Surrogate-model predictions

surrogate r2SCAN+rVV10 predicts that the Pnma SrNbO3 (010)/Pm-3m LaMg (110) interface has an ideal work of separation (W_sep) of 1.66 J/m².